Output of a DFT surrogate for possibly hypothetical materials

formula  theory  remark  static relative permittivity
amorphous Si66Mg24Y10 oxide  ML-r²SCAN  a learned potential made the glass  6.49